Estimated by a model fitted to DFT

At the surrogate HSE06 level, C on Hf's site next to interstitial K in monoclinic HfO2 (P21/c) shows an association energy ((C(Hf)-K(i))′′′ from C(Hf)′′′′ + K(i)^•, positive means attraction) of 2.53 eV. At the ML-HSE06 level, a Ga–Ge defect pair (GaSi–GeC) in 4H-SiC shows an association energy ((Ga(Si)-Ge(C))^• from Ga(Si)^× + Ge(C)^•, positive means attraction) of 0.86 eV.